Rough figures, taken from calculations and perturbed at random

## ferroelectric orthorhombic HfO2, Si_Hf-Si_Hf complex
approximate HSE06 results
thermodynamic charge transition level (+1/0) from the valence band: 1.14 eV